# Machine-learning estimates for possibly hypothetical materials (not simulated directly)

| formula | space group | case | theory | result |
|---|---|---|---|---|
| trigonal As2 Lu3 Se1 | P3̄m1 | (101̄3) surface plane | ML-DFT (r2SCAN) | work function 3.17 eV |
| K4UO2(PO4)2 | P42/nmc | (001) surface | ML-r2SCAN+U | surface energy 0.41 J/m2 |